formula; functional; remark; predicted E_Tauc [eV]
amorphous Si56Sb35P9 oxide; ML-r2SCAN with HSE06's shift; "a learned potential made the glass; this method failed a lab check"; 4.29
amorphous AlTaHfOx (Al:Ta:Hf = 38:37:25); ML-r2SCAN with HSE06's shift; "a learned potential made the glass; this method failed a lab check"; 4.93
amorphous ZnLaScOx (Zn:La:Sc = 51:30:19); ML-r2SCAN with HSE06's shift; "a learned potential made the glass; this method failed a lab check"; 3.89
amorphous Sn54Ge28W18 oxide; ML-r2SCAN with HSE06's shift; "a learned potential made the glass; this method failed a lab check"; 3.51
amorphous Al55Ni24Co21 oxide; ML-r2SCAN with HSE06's shift; "a learned potential made the glass; this method failed a lab check"; 4.18
amorphous S92Ba8 oxide; ML-r2SCAN with HSE06's shift; "a learned potential made the glass; this method failed a lab check"; 6.25
amorphous HfTaBOx (Hf:Ta:B = 51:27:22); ML-r2SCAN with HSE06's shift; "a learned potential made the glass; this method failed a lab check"; 4.99
amorphous SiAlPOx (Si:Al:P = 44:35:21); ML-r2SCAN with HSE06's shift; "a learned potential made the glass; this method failed a lab check"; 6.99
amorphous Al49Ta34Ti17 oxide; ML-r2SCAN with HSE06's shift; "a learned potential made the glass; this method failed a lab check"; 4.42
amorphous SiCaAlOx (Si:Ca:Al = 38:35:27); ML-r2SCAN with HSE06's shift; "a learned potential made the glass; this method failed a lab check"; 6.22
amorphous Ge–Te–Se–S (16 at.% Ge, 10 at.% Te, 57 at.% Se and 17 at.% S); ML-r2SCAN with HSE06's shift; "a learned potential made the glass; this method failed a lab check"; 1.53
amorphous BiHfTiZrOx (Bi:Hf:Ti:Zr = 48:20:18:14); ML-r2SCAN with HSE06's shift; "a learned potential made the glass; this method failed a lab check"; 3.62
amorphous Al69Ba21Si10 oxynitride with 14% N; ML-r2SCAN with HSE06's shift; "a learned potential made the glass; this method failed a lab check"; 4.90
amorphous ZrSiGaTiOx (Zr:Si:Ga:Ti = 43:27:16:14); ML-r2SCAN with HSE06's shift; "a learned potential made the glass; this method failed a lab check"; 4.54
amorphous SiAlCaOx (Si:Al:Ca = 53:40:7); ML-r2SCAN with HSE06's shift; "a learned potential made the glass; this method failed a lab check"; 6.51
amorphous Ga–Ge–Sb–Se (9 at.% Ga, 15 at.% Ge, 15 at.% Sb and 61 at.% Se); ML-r2SCAN with HSE06's shift; "a learned potential made the glass; this method failed a lab check"; 1.56
amorphous Hf-W-O-N (cation ratio Hf:W = 80:20, N/(N+O) = 0.39); ML-r2SCAN with HSE06's shift; "a learned potential made the glass; this method failed a lab check"; 3.17
amorphous HfSrNaZrOx (Hf:Sr:Na:Zr = 63:25:8:4); ML-r2SCAN with HSE06's shift; "a learned potential made the glass; this method failed a lab check"; 5.48
amorphous Al30Ge20Te35Se15; ML-r2SCAN with HSE06's shift; "a learned potential made the glass; this method failed a lab check"; 1.15
amorphous tantalum tellurium titanium boron oxide (Te/(Ta+Te+Ti+B) = 0.11, Ti/(Ta+Te+Ti+B) = 0.08, B/(Ta+Te+Ti+B) = 0.04); ML-r2SCAN with HSE06's shift; "a learned potential made the glass; this method failed a lab check"; 4.39
amorphous Ga–Ge–Sb–Se (9 at.% Ga, 28 at.% Ge, 10 at.% Sb and 53 at.% Se); ML-r2SCAN with HSE06's shift; "a learned potential made the glass; this method failed a lab check"; 1.04
amorphous HfNbLaOx (Hf:Nb:La = 47:32:21); ML-r2SCAN with HSE06's shift; "a learned potential made the glass; this method failed a lab check"; 4.51
amorphous HfTiAlOx (Hf:Ti:Al = 73:21:6); ML-r2SCAN with HSE06's shift; "a learned potential made the glass; this method failed a lab check"; 4.32
amorphous Ge15Si29Se34Te22; ML-r2SCAN with HSE06's shift; "a learned potential made the glass; this method failed a lab check"; 1.36
amorphous As–Sb–Se (10 at.% As, 44 at.% Sb and 46 at.% Se); ML-r2SCAN with HSE06's shift; "a learned potential made the glass; this method failed a lab check"; 0.89
amorphous Ba–Si–Se (23 at.% Ba, 35 at.% Si and 42 at.% Se); ML-r2SCAN with HSE06's shift; "a learned potential made the glass; this method failed a lab check"; 2.32
amorphous SiGeBOx (Si:Ge:B = 73:17:10); ML-r2SCAN with HSE06's shift; "a learned potential made the glass; this method failed a lab check"; 6.37
amorphous hafnium zirconium silicon oxide (Zr/(Hf+Zr+Si) = 0.24, Si/(Hf+Zr+Si) = 0.14); ML-r2SCAN with HSE06's shift; "a learned potential made the glass; this method failed a lab check"; 5.40
amorphous Ge–As–Se–S (20 at.% Ge, 44 at.% As, 30 at.% Se and 6 at.% S); ML-r2SCAN with HSE06's shift; "a learned potential made the glass; this method failed a lab check"; 1.15
amorphous barium gallium zinc oxide (Ga/(Ba+Ga+Zn) = 0.17, Zn/(Ba+Ga+Zn) = 0.07); ML-r2SCAN with HSE06's shift; "a learned potential made the glass; this method failed a lab check"; 3.72
amorphous Hf82Ni18 oxide; ML-r2SCAN with HSE06's shift; "a learned potential made the glass; this method failed a lab check"; 4.83
amorphous Ba–Sb–P–Se (12 at.% Ba, 53 at.% Sb, 6 at.% P and 29 at.% Se); ML-r2SCAN with HSE06's shift; "a learned potential made the glass; this method failed a lab check"; 0.70